Output of a DFT surrogate for known or invented materials (not calculations):

ML-DFT-r2SCAN run on AgGaSr (space group P2₁/c), (001) surface plane finished: electron work function = 3.1 eV